Estimates, from a fitted model

Columns: ML-estimated E_g [electronvolts]; ML-estimated high-frequency dielectric constant
Lu0.5B0.5VO4: 3.34 3.93
Cd0.99Ga0.01O: 2.53 5.2
CaGd2NiO5: 2.86 4.38
H1.3F0.7 (space group P6_3/mmc, hexagonal): 11.70 1.75
Co3Ge2O5F4: 3.90 2.95
Ag2Sn(AsSe3)2: 1.27 12.2
Al0.1Ga0.9Sb: 0.84 13.9
LaBi0.75In0.25SSeO: 0.76 9.6